Learned estimates of DFT results for known or invented materials (not calculations):

formula & symmetry & method & hydrostatic bulk modulus [GPa] \\
\hline
monoclinic Ge1 Pt1 Sb1 & P2$_1$/c & ML-r²SCAN & 123 \\
trigonal B2 Cs2 Ga2 O7 & P321 & ML-r²SCAN & 49 \\
monoclinic In3 La2 Ni2 & C2/m & ML-r²SCAN & 71 \\
Ca5Fe3O12(O2) & P63/m & ML-r²SCAN & 85 \\
hexagonal Ca9 In2 Sb3 Sr3 Te1 & P$\bar{6}$2m & ML-r²SCAN+rVV10 & 33 \\
tetragonal La1 Tc1 Y4 & P4/mmm & ML-r²SCAN & 41 \\
tetragonal Ge1 La1 Ni2 Sb1 & P4/nmm & ML-r²SCAN & 112 \\
Sr4RuAu3 & Pm & ML-r²SCAN & 42 \\
Lu3Pd3GaO8 & C2/m & ML-r²SCAN & 145 \\
monoclinic S4 Ta1 W1 & Cm & ML-r²SCAN+rVV10 & 44 \\
triclinic Mo6 Ta1 V3 & P$\bar{1}$ & ML-r²SCAN & 242 \\
monoclinic F7 O1 W2 & Cm & ML-r²SCAN+U+rVV10 & 35 \\